Rough figures, taken from calculations and perturbed at random

We ran approximate DFT-HSE06 on Al on Zr's site next to Mg on Zr's site in monoclinic ZrO2 (space group P21/c) (remark: the host may rearrange around Al_Zr–Mg_Zr(0)) and found that its E$_b$ for neutral pair from neutral constituents (positive if bound) is 1.65 eV. When Sb$_\text{i}$ diffusion in 4H-SiC (q=+3) is calculated with approximate DFT-r2SCAN, the E$_m$ in the (0 0 1) plane is 4.27 eV. When Ga$_\text{i}$ diffusion in bixbyite In$_2$O$_3$ (q=+3) is calculated with approximate DFT-r2SCAN, the three-dimensional migration energy is 0.99 eV. When the H interstitial next to the F interstitial in α-quartz SiO$_2$ is calculated with approximate DFT-HSE06, the (+1/0) donor level above the valence band is -0.01 eV.